Surrogate-model predictions

Within ML-estimated r2SCAN+rVV10, PdCoO2 (01−12) with a CoAl (110) overlayer (remark: this method has passed no lab check, and failed one on pairs that react) is found to have a work of separation W_sep of 2.67 J/m².

P4/nmm Ta2Se(001) on P63/mmc Os(0001) was studied in ML-estimated r2SCAN+rVV10, where its work of separation W_sep equals 1.46 J/m².